Estimated by a model fitted to DFT

* cubic LaSb(100)/tetragonal NbGa$_3$(112): ML-r²SCAN+rVV10 work of separation 1.48 J/m2
* film of R-3 BaSnF6(11-20) on I4/mmm SrO2(001): ML-r²SCAN+rVV10 work of separation 0.48 J/m2
* rhombohedral InBO$_3$(10$\bar{1}$4)/tetragonal TeO$_2$(100): ML-r²SCAN+rVV10 work of separation 0.76 J/m2
* cubic ThP(100)/orthorhombic PrScO$_3$(101): ML-r²SCAN+rVV10 (remark: this method failed a lab check: work of separation) work of separation 1.69 J/m2
* trigonal Mg$_4$Ta$_2$O$_9$(0001)/rhombohedral Bi$_2$Te$_3$(0001): ML-r²SCAN+rVV10 work of separation 0.41 J/m2
* cubic HoHg(100)/hexagonal ZrTe(10$\bar{1}$1): ML-r²SCAN+rVV10 work of separation 2.43 J/m2
* cubic Mo(110)/tetragonal Cu$_2$HgSiTe$_4$(001): ML-r²SCAN+rVV10 (remark: this method failed a lab check: work of separation) work of separation 2.54 J/m2
* I4/mcm TiSb2(112) on P42/mnm MoO2(101): ML-r²SCAN+rVV10 work of separation 2.11 J/m2
* cubic Ag(110)/tetragonal CaZnF$_4$(101): ML-r²SCAN+rVV10 (remark: this method failed a lab check: work of separation) work of separation 0.68 J/m2
* tetragonal TaAs(001)/cubic GaSb(110): ML-r²SCAN+rVV10 (remark: this method failed a lab check: work of separation) work of separation 2.6 J/m2
* orthorhombic SrSn(111)/tetragonal NbGa$_3$(112): ML-r²SCAN+rVV10 work of separation 1.57 J/m2
* V(110)/B-terminated MoB$_2$(0001) interface: ML-r²SCAN+rVV10 (remark: this method has passed no lab check, and failed one on pairs that react) work of separation 6.09 J/m2